# Output of a DFT surrogate for possibly hypothetical materials (not first-principles results)

Zn$_{3}$Mo$_{2}$O$_{9}$(101) (P2$_{1}$/m)/TlI(001) (Cmcm) heterojunction
functional: ML-r2SCAN+rVV10 with HSE06 band edges
ΔE$_{v}$ (film relative to the substrate): -1.77 eV

I4/mmm Sm2O2Te(101) on Pnma SrIn2O4(100)
functional: ML-r2SCAN+rVV10 with HSE06 band edges
remark: 4f levels left out
ΔE$_{v}$ (film relative to the substrate): 2.54 eV

MgI$_{2}$(0001) (P-3m1)/SrZnO$_{2}$(101) (Pnma) heterojunction
functional: ML-r2SCAN+rVV10 with HSE06 band edges
ΔE$_{v}$ (film relative to the substrate): -1.75 eV

I4mm BaSrTi2O6(110) [perovskite (100)] on Fd-3m ZnCr2O4(110)
functional: ML-r2SCAN+rVV10 with HSE06 band edges
ΔE$_{v}$ (film relative to the substrate): -0.19 eV